ML estimates for known or invented materials (not simulated directly)

Q: What does ML-r2SCAN+rVV10 give for Y$_{3}$Rh$_{4}$As$_{4}$ (No. 47)?
A: The G-modulus is 62 GPa.

Task: estimate the ML-DFT-r2SCAN result for MgPtCuIr (F-43m).
Answer: estimated E$_{gap}$ 0.0 eV

Task: estimate the ML-r2SCAN+U+rVV10 result for NiPt(NH$_{3}$)$_{4}$(C$_{2}$O$_{4}$)$_{2}$·4H$_{2}$O (No. 23).
Answer: estimated E$_{gap}$ 3.6 eV

Task: estimate the ML-r2SCAN+rVV10 result for P63/mmc Nb2GaC(0001) on P42/mnm TiO2(110) (remark: this method failed a lab check).
Answer: work per unit area to separate the interface into two free surfaces 2.6 J/m^2

Task: estimate the ML-HSE06 with spin–orbit coupling result for In0.875Ga0.125As0.375P0.625/InSb on InP(001) (remark: this method failed a lab check).
Answer: E$_{c}$(InSb) - E$_{c}$(In$_{0.875}$Ga$_{0.125}$As$_{0.375}$P$_{0.625}$) 0.2 eV

Q: What does ML-r2SCAN+rVV10 give for C$_{18}$H$_{24}$MgNb$_{2}$O$_{10}$ (No. 2)?
A: The effective mass of electrons is 18 m_0.

Task: estimate the ML-r2SCAN+rVV10 result for Ta(110) on MgB-ended MgB2(10−14) (aluminium diboride structure) (remark: this method failed a lab check).
Answer: reversible work per unit area to separate the interface into two free surfaces 3.5 J/m^2

Task: estimate the ML-r2SCAN+rVV10 result for CaSnF$_{6}$ (No. 148).
Answer: formation enthalpy -3.4 eV atom⁻¹